Surrogate-model predictions

We ran ML-estimated HSE06 on the Y_Hf-V_Hf complex in ferroelectric orthorhombic HfO2 (remark: shallow levels aren't counted) and found that its E(-2/-3) − E_VBM is 2.01 eV.